# Approximate values from a learned model (not simulated directly)

compound, method, electron barrier [eV]
Pt(001)/LiGaO2(010), ML-r2SCAN+rVV10 with HSE06 band edges, 2.14